Properties predicted by machine learning for real and hypothetical materials (not calculations).

monolayer WSe2 on RhTe2 was studied in ML-r²SCAN+rVV10, where its unrelaxed work of adhesion equals 0.3 J/m².
Within ML-r²SCAN+rVV10, a Mg(0001) contact to ML MoSe<sub>2</sub> is found to have an unrelaxed work of adhesion of 0.5 J/m².
Within ML-r²SCAN+rVV10, a Cd(0001) contact to ML BiOCl is found to have an unrelaxed work of adhesion of 0.3 J/m².
monolayer SnSe2 on Zn(10-10) was studied in ML-r²SCAN+rVV10, where its unrelaxed work of adhesion equals 0.6 J/m².
Within ML-r²SCAN+rVV10, an In(101) contact to ML WSi<sub>2</sub>N<sub>4</sub> is found to have an unrelaxed work of adhesion of 0.3 J/m².
monolayer phosphorene on Cu(111) was studied in ML-r²SCAN+rVV10, where its unrelaxed work of adhesion equals 1.5 J/m².
monolayer MoSi2N4 on Td-WTe2 was studied in ML-r²SCAN+rVV10, where its unrelaxed work of adhesion equals 0.3 J/m².
an Au(111) contact to ML SnO was studied in ML-r²SCAN+rVV10, where its unrelaxed work of adhesion equals 1.1 J/m².
monolayer MoSe2 on Ti(10-11) was studied in ML-r²SCAN+rVV10, where its unrelaxed work of adhesion equals 2.5 J/m².
Within ML-r²SCAN+rVV10, a Tl(10-10) contact to ML ZrS<sub>3</sub> is found to have an unrelaxed work of adhesion of 0.4 J/m².
Within ML-r²SCAN+rVV10, an Al(110) contact to ML WSSe (S side down) is found to have an unrelaxed work of adhesion of 0.6 J/m².
Within ML-r²SCAN+rVV10, monolayer SnS on HfTe2 is found to have an unrelaxed work of adhesion of 0.3 J/m².
a Bi(01-12) contact to ML MoSi<sub>2</sub>N<sub>4</sub> was studied in ML-r²SCAN+rVV10, where its unrelaxed work of adhesion equals 0.3 J/m².
a Tl(0001) contact to ML WS<sub>2</sub> was studied in ML-r²SCAN+rVV10, where its unrelaxed work of adhesion equals 0.4 J/m².
Within ML-r²SCAN+rVV10, an Au(110) contact to ML WSi<sub>2</sub>N<sub>4</sub> is found to have an unrelaxed work of adhesion of 0.5 J/m².
a Sn(101) contact to ML phosphorene was studied in ML-r²SCAN+rVV10, where its unrelaxed work of adhesion equals 0.5 J/m².
monolayer BiOI on MoSi2(110) was studied in ML-r²SCAN+rVV10, where its unrelaxed work of adhesion equals 0.6 J/m².
Within ML-r²SCAN+rVV10, a Ta(100) contact to ML ZrNCl is found to have an unrelaxed work of adhesion of 1.2 J/m².
Within ML-r²SCAN+rVV10, a Td-WTe<sub>2</sub> contact to ML Bi<sub>2</sub>Se<sub>3</sub> is found to have an unrelaxed work of adhesion of 0.2 J/m².
Within ML-r²SCAN+rVV10, a NiAl(110) contact to ML InSe is found to have an unrelaxed work of adhesion of 0.4 J/m².
Within ML-r²SCAN+rVV10, monolayer BiOBr on Ir(111) is found to have an unrelaxed work of adhesion of 0.4 J/m².
Within ML-r²SCAN+rVV10, a TaN(100) contact to ML BiOCl is found to have an unrelaxed work of adhesion of 1.2 J/m².
monolayer ZrS2 on Ti3C2Cl2 was studied in ML-r²SCAN+rVV10, where its unrelaxed work of adhesion equals 0.2 J/m².
a ZrN(100) contact to ML PtTe<sub>2</sub> was studied in ML-r²SCAN+rVV10, where its unrelaxed work of adhesion equals 1.4 J/m².